Estimates for ideal, clean interfaces

| Compound | Functional | Remark | W_sep [J/m²] |
|---|---|---|---|
| CoAl(100) [Pm3̄m]/CuAl₂(110) [I4/mcm] | estimated r2SCAN+rVV10 | - | 5.56 |
| Ir(001) bonded to ZrC(110) | estimated r2SCAN+rVV10 | this method has passed no lab check, and failed one on pairs that react | 5.42 |
| PrHg(100) [Pm3̄m]/CoSi₂(111) [Fm3̄m] | estimated r2SCAN+rVV10 | - | 3.21 |
| LiPb(112̄0) [R3̄m]/In(001) [I4/mmm] | estimated r2SCAN+rVV10 | - | 0.86 |
| Pm-3m NiAl(110) on C2/m NiPS3(001) | estimated r2SCAN+rVV10 | this method failed a lab check: work of separation | 0.42 |
| Na₄OI₂(001) [I4/mmm]/HfSiO₄(110) [I4₁/amd] | estimated r2SCAN+rVV10 | - | 0.35 |
| Y₂C(0001) [R3̄m]/PtIn₂(110) [Fm3̄m] | estimated r2SCAN+rVV10 | - | 2.52 |
| MgS(100) [Fm3̄m]/CuCl(110) [F4̄3m] | estimated r2SCAN+rVV10 | - | 0.52 |
| Cs(110) [Im3̄m]/Bi(0001) [R3̄m] | estimated r2SCAN+rVV10 | - | 0.55 |
| Tl₂PtCl₆(111) [Fm3̄m]/MoSe₂(0001) [P6₃/mmc] | estimated r2SCAN+rVV10 | - | 0.35 |
| Co₂MnSn(110) [Fm3̄m]/NdMg₂(110) [Fd3̄m] | estimated r2SCAN+rVV10 | - | 2.64 |
| TaB(111) [Cmcm]/TaNi₂(001) [I4/mmm] | estimated r2SCAN+rVV10 | - | 4.8 |
| Ta(110) bonded to Y₂Si₂O₇(110) | estimated r2SCAN+rVV10 | this method failed a lab check: a work of adhesion's change between two substrates | 1.64 |
| P4/mmm TiAlN2(001) [rock salt (100)] on Fd-3m ZnRh2O4(100) | estimated r2SCAN+rVV10 | this method failed a lab check: work of separation | 3.9 |
| P6/mmm BaAg5(10-10) on P63/mmc Dy(10-11) | estimated r2SCAN+rVV10 | - | 2.18 |
| ThTe(110) [Pm3̄m]/HfGe₂(001) [Cmcm] | estimated r2SCAN+rVV10 | - | 1.88 |
| Cu₂HgSiTe₄(110) [I4̄2m]/Ge₂As₂Te₅(0001) [P3̄m1] | estimated r2SCAN+rVV10 | - | 0.33 |
| P-6m2 ZrTe(10-10) on I4/mmm NbGa3(112) | estimated r2SCAN+rVV10 | - | 0.85 |
| W(111) [Im3̄m]/KLaO₂(0001) [R3̄m] | estimated r2SCAN+rVV10 | this method failed a lab check: work of separation | 0.42 |
| Fm-3m Co2MnSi(110) on Fm-3m SrF2(110) | estimated r2SCAN+rVV10 | this method failed a lab check: work of separation | 0.67 |
| BaH₂(100) [Pnma]/SrCuAs(101̄2) [P6₃/mmc] | estimated r2SCAN+rVV10 | - | 1.02 |
| Fm-3m SrCl2(111) on R-3m Ba3P2O8(0001) | estimated r2SCAN+rVV10 | - | 0.23 |
| PbTiO₃(100) [Pm3̄m]/LaCuOSe(102) [P4/nmm] | estimated r2SCAN+rVV10 | - | 1.48 |
| Pnma CoB(001) on 4H SiC(10-10) | estimated r2SCAN+rVV10 | this method failed a lab check: work of separation | 3.78 |